Machine-learning estimates, not calculations

compound & functional & remark & W$_{sep}$ [J m⁻²] \\
\hline
indium tantalate ($\bar{1}$11) with a CuAu(101) overlayer & surrogate r2SCAN+rVV10 & this method failed a lab check: a work of adhesion's change between two substrates & 0.96 \\
Al(111) on PdSi(111) (MnP structure) & surrogate r2SCAN+rVV10 & this method has passed no lab check, and failed one on pairs that react & 2.29 \\